Q: What does ML-r²SCAN give for crystalline Zr₃HfOs₄ in contact with a-HfO₂ (remark: a learned potential made the glass)?
A: The rigid work of separation is 3.71 J m⁻².

Q: What does ML-r²SCAN give for Ti5CrGa2 in P-4m2?
A: The compression modulus is 114 GPa.